Values estimated by a neural network for possibly hypothetical materials (not simulated directly).

[ML-DFT-r2SCAN] hexagonal ScPtSb (space group P-62m, hexagonal): mean interband ε2 from 800 to 2500 nm = 20.2
[ML-r²SCAN+rVV10] Cmcm TiSi2(010) on R-3c Al2O3(01-12): interface dipole = 0.42 eV
[ML-DFT-r2SCAN] BaAl4S7 (space group Pmn21): ionic permittivity = 7.4
[ML-DFT-r2SCAN] trigonal Nb10Si6N (space group P-31m, trigonal): daylight through a 10 nm film = 21.6 %
[ML-DFT-r2SCAN] triclinic AgGaAl4S8 (space group P1, triclinic): highest phonon frequency = 522 cm-1
[ML-DFT-r2SCAN] tetragonal Y3V4Pt2Ge2Si4 (space group I-4m2, tetragonal): size of the spin polarisation at Fermi level = 2.4 %
[ML-r²SCAN+U] MnSn(PO4)2 (space group P21/m), at 300 K: median free path (heat carriers) = 47 nm
[ML-r²SCAN+U] Ba4Ac2PaTaO12 (space group Pmm2): predicted least direct gap = 3.72 eV
[ML-DFT-r2SCAN] Cu3Mg4Mo6O24 (space group P-1): Poisson ratio = 0.300
[ML-DFT-r2SCAN] hexagonal MgSc3Si7 (space group P63/mmc, hexagonal): rms Fermi velocity = 5.13 ×10⁵ m/s
[ML-DFT-r2SCAN] trigonal LuFeO2 (space group P3m1, trigonal): distance to the next conduction band = 1.46 eV
[ML-r²SCAN+rVV10] rhombohedral Al4Ge3Se2S9 (space group R3, rhombohedral): Debye temperature of the mean phonon frequency = 467 K
[ML-r²SCAN shifted to the HSE06 gap] NaGaO2 (space group R-3m): birefringence at long wavelengths = 0.071
[ML-r²SCAN shifted to the HSE06 gap] Ag2WO3 (space group P21/c): onset of direct absorption at 10 per μm = 2.12 eV
[ML-DFT-HSE06] AuFeO3 (space group R-3c), (11-20) surface, from the bulk band edges: electron affinity = 5.29 eV
[ML-DFT-r2SCAN] tetragonal Zn4Si (space group I4/m, tetragonal): vibrational free energy (1000 K) = -445 meV/atom